{"compound": "CsTlF2", "space_group": "P2_1/m, #11", "method": "ML-r2SCAN", "conduction-band effective mass [m_0]": 0.60}
{"compound": "amorphous Mo84Zr16 oxide", "method": "ML-r²SCAN+rVV10", "remark": "a learned potential made the glass", "E-modulus [GPa]": 46.3}
{"compound": "bilayer NaAuI4", "method": "ML-r²SCAN+rVV10", "remark": "this method failed a lab check", "work of adhesion (W_ad) [J m-2]": 0.240}
{"compound": "Rh7Y3", "space_group": "P6_3mc, #186", "method": "ML-r2SCAN", "plasma energy [eV]": 2.52}
{"compound": "LaAg4", "space_group": "I-42d, #122", "system": "(001) slab", "method": "ML-RPBE", "ΔE_CH3* (RPBE) [eV]": 0.77}
{"compound": "TiN (100)/1L WS2 junction", "method": "ML-r²SCAN+rVV10 with HSE06 band edges", "remark": "this method failed a lab check", "electron barrier height [eV]": 0.12}
{"compound": "Ta on Ga2AsSb(110)", "method": "ML-r2SCAN", "interface energy [J m-2]": 0.49}
{"compound": "Rb2La2ThSe6", "space_group": "C2/m", "method": "ML-r²SCAN+rVV10", "conduction-band effective mass [m_0]": 1.07}
{"compound": "CuAl", "space_group": "P2_13, #198", "system": "(110) slab", "method": "ML-r2SCAN", "workfunction [eV]": 4.45}
{"compound": "ordered La2Sc2Cu2Zr0.5Ti0.5O10", "space_group": "P-1, #2", "method": "ML-r²SCAN+U, with HSE06's ε∞", "static ε_r": 28.9}
{"compound": "amorphous aluminum silicon oxynitride (Si/(Al+Si) = 0.47, N/(N+O) = 0.22)", "method": "an ML model of a learned potential", "mass density (ρ) [g/cm3]": 2.73}
{"compound": "Cu3TaTe4", "space_group": "I-42m, #121", "system": "(110) slab", "method": "ML-r²SCAN+rVV10", "surface energy [J m-2]": 0.47}
{"compound": "a-P0.62Hf0.26Y0.12O2.25", "method": "ML-r²SCAN+rVV10", "remark": "a learned potential made the glass", "mass density (ρ) [g/cm3]": 4.21}
{"compound": "NaMn2FeO6", "space_group": "C2/m, #12", "system": "neutral oxygen vacancy, O-rich conditions", "method": "ML-r²SCAN+U", "formation enthalpy [eV]": 3.01}
{"compound": "BaCaY2O2F6", "space_group": "Pmma", "method": "ML-r²SCAN, quasi-harmonic to first order", "r2SCAN-calculated average linear thermal expansivity at room temperature [×10⁻⁶ K⁻¹]": 16.4}
{"compound": "ABW-type RbAlSiO4", "system": "oxygen-site fluorine, under the most favorable growth conditions for the defect", "method": "ML-r²SCAN with HSE06 band edges", "remark": "further charges may be stable", "midgap formation energy [eV]": 0.35}
{"compound": "MoB on GaSb(001)", "method": "ML-r2SCAN", "interface energy [J m-2]": 1.69}
{"compound": "ZrVO3", "space_group": "Pna21", "method": "ML-r²SCAN+U", "estimated band gap [eV]": 1.83}
{"compound": "InxGa1−xAs (x = 0.6875)/InxAl1−xAs (x = 0.8125) heterojunction, pseudomorphic on InP(110)", "method": "ML-HSE06 + SOC", "remark": "this method failed a lab check", "valence band offset ΔE_v (positive if lower in the second layer) [eV]": 0.05}
{"compound": "InAs1−xSbx (x = 0.1875)/CdS1−xSex (x = 0.0625) heterojunction, pseudomorphic on In0.215Ga0.785As(001)", "method": "ML-HSE06 + SOC", "remark": "this method failed a lab check", "valence band offset ΔE_v (positive if lower in the second layer) [eV]": 1.76}
{"compound": "Mg2V2O7 (001) [P-1] with a Ti (10-11) [P6_3/mmc] overlayer", "method": "ML-r²SCAN+rVV10 with HSE06 band edges", "remark": "this method failed a lab check", "electron barrier height [eV]": 0.36}
{"compound": "ordered ZrTe0.125SeS0.875", "space_group": "P-1, #2", "method": "ML-DD-RSH-CAM with spin-orbit coupling", "estimated band gap [eV]": 1.00}
{"compound": "ordered Mg0.5Cd0.5Te", "space_group": "Pmn2_1, #31", "system": "magnesium-site lithium", "method": "ML-r²SCAN+rVV10 with HSE06 band edges", "remark": "further charges may be stable", "(0/-1) thermodynamic transition level above the valence band edge [eV]": 0.22}
{"compound": "a-Ba0.33Hf0.32Al0.23Y0.12O1.5", "method": "ML-r²SCAN with HSE06's shift", "remark": "a learned potential made the glass; this method failed a lab check", "estimated Tauc band gap [eV]": 5.36}
{"compound": "Zn21Ga6NiBi3Au", "space_group": "P4mm, #99", "method": "ML-HSE06+D3", "ΔH_f [eV atom⁻¹]": 0.01}
{"compound": "AlNO4", "space_group": "P21", "system": "(011) surface", "method": "ML-r²SCAN+rVV10", "surface energy [J m-2]": 0.42}
{"compound": "SrO (100) [Fm-3m] with a Pd5B2 (100) [C2/c] overlayer, fit 2", "method": "ML-r²SCAN+rVV10 with HSE06 band edges", "remark": "this method failed a lab check", "electron barrier height [eV]": 2.15}
{"compound": "amorphous silicon aluminum oxynitride (Al/(Si+Al) = 0.27, N/(N+O) = 0.34)", "method": "ML-HSE06", "remark": "a learned potential made the glass", "estimated energy gap including band tails [eV]": 4.69}
{"compound": "Sc2MgO4", "space_group": "C2/m, #12", "system": "neutral scandium vacancy, Sc-rich conditions", "method": "ML-r2SCAN", "formation enthalpy [eV]": 13.40}
{"compound": "Pb16Ti15VO48", "space_group": "I4/mmm, #139", "method": "ML-r2SCAN", "conduction-band effective mass [m_0]": 2.14}
{"compound": "Fe (110)/scheelite-type CaWO4 (112)", "method": "ML-r²SCAN+rVV10 with HSE06 band edges", "electron barrier height [eV]": 1.21}
{"compound": "Fm-3m BaO(100) on P41212 SiO2(100)", "method": "ML-r²SCAN+rVV10 with HSE06 band edges", "valence band offset ΔE_v (positive if lower in the substrate) [eV]": 2.51}